According to ML-r²SCANh, K<sub>4</sub>CN<sub>8</sub>O<sub>16</sub> (C2/m) has an electronic part of the relative permittivity (ε<sub>el</sub>) of 2.25.
According to ML-r²SCAN+rVV10 on a learned potential's paths, barium hopping between interstitial positions in Ba<sub>2</sub>SrY<sub>9</sub>Fe<sub>4</sub>P<sub>8</sub> (Pm) (path: the easiest) has a migration barrier of 0.75 eV.
According to ML-DFT-HSE06, a substitutional silicon impurity at the boron site in Ba<sub>3</sub>(BO<sub>3</sub>)As (P6<sub>3</sub>/mmc) (remark: further charges may be stable) has an acceptor ionization energy (0/-) of 1.10 eV.
At the ML-DFT-r2SCAN level, Sc<sub>2</sub>Zn<sub>2</sub>B<sub>4</sub>S<sub>11</sub> (P3m1) shows a bulk modulus B<sub>0</sub> of 42.6 GPa.